Machine-learning estimates, not calculations

{"formula": "θ-Al2O3", "sg": "#12", "case": "diffusion of interstitial Fe, q=0", "xc": "ML-r2SCAN", "migration barrier [eV]": 0.2}
{"formula": "zircon-type HfSiO4", "sg": "#141", "case": "diffusion of interstitial Mn, q=+3", "xc": "ML-estimated r2SCAN", "migration barrier [eV]": 0.67}
{"formula": "4H-SiC", "sg": "#186", "case": "diffusion of interstitial Ca, q=+2", "xc": "ML-r2SCAN", "migration barrier [eV]": 2.38}
{"formula": "Y2O3", "sg": "Ia-3", "case": "I migration by the vacancy mechanism, bixbyite, on O's site, paired with a vacancy of O, charge +3", "xc": "surrogate r2SCAN", "migration barrier [eV]": 2.03}
{"formula": "wurtzite AlN", "sg": "#186", "case": "diffusion of Al-site Sr via Al vacancies, q=-4", "xc": "estimated r2SCAN", "migration barrier [eV]": 2.87}
{"formula": "rhombohedral LiTaO3", "sg": "#161", "case": "diffusion of interstitial Ag, q=0", "xc": "ML-estimated r2SCAN", "migration barrier [eV]": 1.27}
{"formula": "zincblende BAs", "sg": "#216", "case": "diffusion of interstitial Re, q=+1", "xc": "estimated HSE06", "migration barrier [eV]": 2.5}
{"formula": "zincblende BN", "sg": "#216", "case": "diffusion of B-site Nb via B vacancies, q=-1", "xc": "surrogate r2SCAN", "migration barrier [eV]": 3.81}
{"formula": "diamond-cubic C", "sg": "#227", "case": "diffusion of C-site Al via C vacancies, q=-1", "xc": "estimated r2SCAN", "migration barrier [eV]": 8.37}
{"formula": "ZnSe", "sg": "F-43m", "case": "Co migration by the interstitial mechanism, zinc-blende, charge +1", "xc": "estimated HSE06", "migration barrier [eV]": 0.38}
{"formula": "zincblende GaAs", "sg": "#216", "case": "diffusion of interstitial Cu, q=0", "xc": "surrogate r2SCAN", "migration barrier [eV]": 0.32}
{"formula": "zincblende InP", "sg": "#216", "case": "diffusion of interstitial Hf, q=0", "xc": "surrogate r2SCAN", "migration barrier [eV]": 1.35}